At the ML-HSE06 + SOC level, the In0.125Al0.4375Ga0.4375N–In0.3125Al0.4375Ga0.25N heterointerface, strained to GaN (0001) (remark: this method failed a lab check) shows a hole barrier from the first layer into the second of -0.2 eV.